Machine-learning estimates, not calculations

4H-SiC, (Au_Si + O_C) complex by surrogate HSE06 hybrid DFT => binding energy for (Au_Si-O_C)[0] from Au_Si[-2] + O_C[+2] (energy cost of separating the pair) 3.53 eV
monoclinic HfO2 (P21/c), C on Hf's site next to Mn on Hf's site by ML-predicted HSE06 hybrid DFT => binding energy for (C_Hf-Mn_Hf)[-5] from C_Hf[-2] + Mn_Hf[-3] (energy cost of separating the pair) -0.14 eV
corundum (Al₂O₃), (Fe_Al + Ga_Al) complex by ML-estimated HSE06 hybrid DFT => binding energy for (Fe_Al-Ga_Al)[0] from Fe_Al[0] + Ga_Al[0] (energy cost of separating the pair) 0 eV
monoclinic Ga₂O₃, (In_Ga + Lu_Ga) complex by surrogate HSE06 hybrid DFT => binding energy for (In_Ga-Lu_Ga)[0] from In_Ga[0] + Lu_Ga[0] (energy cost of separating the pair) -0.02 eV
c-Si, (Siᵢ + Siᵢ) complex by ML-estimated HSE06 hybrid DFT => binding energy for (Siᵢ-Siᵢ)[0] from Siᵢ[0] + Siᵢ[0] (energy cost of separating the pair) 3.64 eV
wurtzite AlN (P63mc), Fe on Al's site next to S on N's site by ML-HSE06 hybrid DFT => binding energy for (Fe_Al-S_N)[+1] from Fe_Al[0] + S_N[+1] (energy cost of separating the pair) 0.25 eV
alpha-quartz SiO₂, (K_Si + Liᵢ) complex by ML-HSE06 hybrid DFT => binding energy for (K_Si-Liᵢ)[-1] from K_Si[-2] + Liᵢ[+1] (energy cost of separating the pair) 3.13 eV